Estimated by a model fitted to DFT

Ba on Ga's site next to Zn on Ga's site in CuAu-I ordered InGaAs2 in P-4m2 (an ordered alloy) was studied in estimated HSE (remark: shallow levels aren't counted), where its acceptor level (0/-1) above Ev equals 0.44 eV.